Estimates, from a fitted model

# ML-estimated polycrystalline bulk modulus [gigapascals]; ML-estimated formation enthalpy [eV per atom]
SrNdVSeO8 is 81, -2.51
RbY2Ag4In2 is 51, -0.33
Ga3P2Br3O8 is 27.6, -2.09
Ir0.65Rh0.35 is 322, -0.01
RuCuO3 is 202, -0.99
SrCr2Si2O8 is 102, -2.91
ErH3 is 90, -0.62
SrIn2Se4 is 32.5, -1.14
FeGa(AlO3)2 is 210, -2.69
CaCoGe is 49.2, -0.47
Li6Si2S7 is 37.3, -1.32
Tl2ZnBr4 is 14.5, -0.99
Bi2SeI is 37.5, -0.30
In3Au2Br9 is 13.3, -0.77
EuAgBF6 is 47.1, -3.09
Pr0.9Ti0.1 is 31.9, -0.07
Y6SiGe4O19 is 143, -3.19
K1.94Rb0.06MgC2O6 is 55, -2.16
In2Te1.37S1.63 is 25.4, -0.59
Ti0.8Y0.2Br2 is 20.9, -1.52
DyAl5Co is 98, -0.47
Yb0.9Ca0.1C0.96 is 91, -0.42
Sr2Y is 18.3, 0.04
Pr2Mg0.04Zn0.96Se4 is 60, -1.79